Approximate values from a learned model for materials that may not exist.

[ML-r2SCAN+rVV10] amorphous Ge–Sb–Te–S (56 at.% Ge, 13 at.% Sb, 20 at.% Te and 11 at.% S) (remark: a learned potential made the glass): formation energy = 0.07 eV/atom
[ML-r2SCAN+rVV10] amorphous Sc–H (68 at.% Sc and 32 at.% H, density 2.692 g/cm³) (remark: a learned potential made the glass): formation energy = -0.15 eV/atom
[ML-r2SCAN+rVV10] amorphous Si74Fe19Sc7 oxide (remark: a learned potential made the glass): formation energy = -2.90 eV/atom
[ML-DFT (r2SCAN)] amorphous Co–Fe–Si–B (50 at.% Co, 12 at.% Fe, 17 at.% Si and 21 at.% B) (remark: a learned potential made the glass): formation energy = -0.10 eV/atom
[ML-r2SCAN+rVV10] amorphous Nb95C5 at 2.349 g/cm³ (remark: a learned potential made the glass): formation energy = 0.23 eV/atom
[ML-r2SCAN+rVV10] amorphous Ti77Ba23 oxide (remark: a learned potential made the glass): formation energy = -3.38 eV/atom
[ML-DFT (r2SCAN)] amorphous W–Co–Si (50 at.% W, 8 at.% Co and 42 at.% Si) (remark: a learned potential made the glass): formation energy = 0.08 eV/atom
[ML-r2SCAN+rVV10] amorphous Hf0.6Ti0.27Ta0.13Ox (remark: a learned potential made the glass): formation energy = -3.52 eV/atom
[ML-r2SCAN+rVV10] amorphous Sn–Ge–As–S (19 at.% Sn, 5 at.% Ge, 28 at.% As and 48 at.% S) (remark: a learned potential made the glass): formation energy = -0.18 eV/atom
[ML-r2SCAN+rVV10] amorphous Si27Zn27In24W22 oxide (remark: a learned potential made the glass): formation energy = -2.22 eV/atom
[ML-r2SCAN+rVV10] amorphous Al0.65Si0.15Y0.11La0.09Ox (remark: a learned potential made the glass): formation energy = -3.32 eV/atom
[ML-r2SCAN+rVV10] amorphous Ge–Sb–S (15 at.% Ge, 51 at.% Sb and 34 at.% S) (remark: a learned potential made the glass): formation energy = -0.05 eV/atom
[ML-DFT (r2SCAN)] amorphous Fe–Zn–W–Ti (53 at.% Fe, 32 at.% Zn, 8 at.% W and 7 at.% Ti) (remark: a learned potential made the glass): formation energy = 0.16 eV/atom
[ML-DFT (r2SCAN)] amorphous Fe83Nb13B4 (remark: a learned potential made the glass): formation energy = 0.13 eV/atom
[ML-r2SCAN+rVV10] amorphous Ga-Sc-Mg-O-N (cation ratio Ga:Sc:Mg = 44:42:14, N/(N+O) = 0.91) (remark: a learned potential made the glass): formation energy = -1.41 eV/atom
[ML-r2SCAN+rVV10] amorphous Ti0.68Sr0.32Ox (remark: a learned potential made the glass): formation energy = -3.38 eV/atom
[ML-DFT (r2SCAN)] amorphous Ni–Cu–Ti–Nb (62 at.% Ni, 19 at.% Cu, 11 at.% Ti and 8 at.% Nb) (remark: a learned potential made the glass): formation energy = -0.10 eV/atom
[ML-r2SCAN+rVV10] amorphous Si55Te25La20 oxide (remark: a learned potential made the glass): formation energy = -2.65 eV/atom
[ML-DFT (r2SCAN)] amorphous Fe32B18Co30Y20 (remark: a learned potential made the glass): formation energy = -0.02 eV/atom
[ML-r2SCAN+rVV10] amorphous Si56Al44 oxynitride with 50% N (remark: a learned potential made the glass): formation energy = -2.05 eV/atom
[ML-r2SCAN+rVV10] amorphous Sn53Zn20Si17In10 oxide (remark: a learned potential made the glass): formation energy = -1.93 eV/atom
[ML-r2SCAN+rVV10] amorphous Li0.54Si0.46Ox (remark: a learned potential made the glass): formation energy = -2.77 eV/atom
[ML-r2SCAN+rVV10] amorphous Zr0.57Ti0.36Nb0.07Ox (remark: a learned potential made the glass): formation energy = -3.48 eV/atom
[ML-r2SCAN+rVV10] amorphous B-Si-O-N (cation ratio B:Si = 51:49, N/(N+O) = 0.39) (remark: a learned potential made the glass): formation energy = -1.97 eV/atom
[ML-r2SCAN+rVV10] amorphous Zr–Si (33 at.% Zr and 67 at.% Si, density 1.956 g/cm³) (remark: a learned potential made the glass): formation energy = -0.23 eV/atom
[ML-r2SCAN+rVV10] amorphous Hf0.37Y0.37Zr0.26Ox (remark: a learned potential made the glass): formation energy = -3.77 eV/atom
[ML-r2SCAN+rVV10] amorphous PKOx (P:K = 89:11) (remark: a learned potential made the glass): formation energy = -2.26 eV/atom
[ML-r2SCAN+rVV10] amorphous Mg-Al-O-N (cation ratio Mg:Al = 73:27, N/(N+O) = 0.5) (remark: a learned potential made the glass): formation energy = -1.90 eV/atom
[ML-DFT (r2SCAN)] amorphous W69Ca31 (remark: a learned potential made the glass): formation energy = 0.54 eV/atom
[ML-r2SCAN+rVV10] amorphous TaAlOx (Ta:Al = 90:10) (remark: a learned potential made the glass): formation energy = -3.04 eV/atom
[ML-r2SCAN+rVV10] amorphous Hf0.68Ge0.2Sr0.12Ox (remark: a learned potential made the glass): formation energy = -3.29 eV/atom
[ML-r2SCAN+rVV10] amorphous Sn0.49Al0.23In0.19Ga0.09Ox (remark: a learned potential made the glass): formation energy = -2.08 eV/atom